# Estimates from a network trained on simulations for possibly hypothetical materials (not first-principles results)

formula  space group  case  theory  remark  defect formation energy E^f for a mid-gap Fermi level [eV]
triclinic As4 Ge5 P25  P-1, no. 2  carbon atom occupying an arsenic lattice site ($\mathrm{C_{As}}$), under the most favorable growth conditions for the defect  ML-r²SCAN+rVV10 with HSE06 band edges  further charges may be stable  1.85